Properties predicted by machine learning for materials that may not exist

We ran ML-r2SCAN on RuVLa2Sr6O13 (space group R3, rhombohedral) and found that its energy width of the spin-wave spectrum is 2.17 meV.

We ran ML-r2SCAN on In11Te16 (space group P-4m2, tetragonal) and found that its ΘD is 141 K.